Formula & Symmetry & Theory & Product of electrical resistivity ρ and carrier mean free path λ [×10⁻¹⁶ Ω m²] \\
\hline
SrAgPd4In2 & R-3m & ML-r²SCAN & 12.2 \\
MnIr$_2$Pt & Ama2, orthorhombic & ML-r²SCAN & 12.8 \\
Y2Mn3AuSi4 & P-4m2 & ML-r²SCAN & 32.8 \\
La$_2$Zn$_3$Al & Imm2, orthorhombic & ML-r²SCAN & 18.7 \\
LiSc$_3$S$_4$ & Pm$\bar{3}$m, cubic & ML-r2SCAN+rVV10 & 15.7 \\
HfZr9Au2 & P4/mmm & ML-r²SCAN & 17.0 \\
Mn$_2$Al$_3$Pt$_6$N$_9$ & R$\bar{3}$m, rhombohedral & ML-r²SCAN & 22.6 \\
Ti$_8$NbSb$_2$ & Immm, orthorhombic & ML-r²SCAN & 30.9 \\
In$_9$Cu$_4$Sn$_2$Sb$_6$ & P4mm, tetragonal & ML-r²SCAN & 18.6 \\
Y$_2$MgSn$_8$ & P4/mmm, tetragonal & ML-r²SCAN & 13.5 \\
BaPt5Ge12 & C2/m & ML-r²SCAN & 38.2 \\
Sr$_4$Bi$_3$In & Pmm2, orthorhombic & ML-r²SCAN & 127 \\
Ta$_{13}$Ga$_3$ & Amm2, orthorhombic & ML-r²SCAN & 14.4 \\
Sc6Zr2Ag & R3m & ML-r²SCAN & 29.6 \\
WMnZrGa & F-43m & ML-r²SCAN & 25.7 \\
Al$_5$YSe$_6$ & C2/m, monoclinic & ML-r2SCAN+rVV10 & 49.8 \\